The numbers that follow are not calculations or measurements: all are machine-learned estimates of what the specified method would give. Some random noise has been added.

When interstitial Pd next to interstitial vanadium in 3C-SiC (F-43m) is treated with ML-estimated HSE06, the pairing energy (> 0 is attractive) for neutral pair from neutral constituents is about 2.54 eV.
The ML-estimated HSE06 association energy (neutral defects, > 0 is attractive) for Se on As's site next to interstitial C in CuAu-I ordered InGaAs2 (P-4m2, an ordered alloy) is 0.30 eV.
For the pairing energy (energy cost of separating the pair) for neutral defects of the Pd-Cu pair (Pd_Si–Cu_i) in ZrSiO4 (I4_1/amd), ML-estimated HSE06 yields 5.6 eV.
With the ML-estimated HSE06 functional, the binding energy (isolated defects minus complex) for neutral pair from neutral constituents for a complex of a cobalt interstitial and silicon at the oxygen position in rutile germanium oxide works out to 2.7 eV.
The ML-estimated HSE06 number for the association energy (positive = bound) for neutral pair from neutral constituents of the Ni–H complex (Ni_B–H_As) in cubic boron monoarsenide is 1.87 eV.
What does ML-estimated HSE06 give for the binding energy of an extra Zr atom on the monolayer directly beside one Cr atom adsorbed on the sheet in ML MoS$_2$ (remark: all defects neutral)? 2.9 eV.
For Cl on S's site next to Mo on W's site in 2H-WS2 (P63/mmc), the binding energy of the complex for neutral defects (> 0 is attractive) expected from ML-estimated HSE06 is 1.2 eV.
Using ML-estimated HSE06, we find that the pair binding energy (> 0 is attractive) for neutral defects for a defect pair of a Ga-site vacancy and O-site Te in beta-Ga₂O₃ is 6.21 eV.
This section concerns Re replacing Mg paired with N replacing O in rock-salt magnesium oxide, whose complex binding energy (neutral pair from neutral constituents, positive means attraction) in ML-estimated HSE06 is 4.4 eV.
The association energy (positive if bound) for neutral defects obtained with ML-estimated HSE06 for the (Nb_B + Re_B) complex in c-BN is 1.2 eV.
We report the ML-estimated HSE06 binding energy (positive if they attract) (between neutral defects) for the H_C-Sb_C complex in 4H-SiC (#186) as about 3.53 eV.
